SmAlO3 [Pna21], (010) surface, from the bulk band edges
functional: ML-HSE06
remark: 4f levels left out
ionisation energy: 7.7 eV

AuIn2 on Cd2SeTe(110)
functional: ML-r2SCAN
interface energy: 0.5 J/m2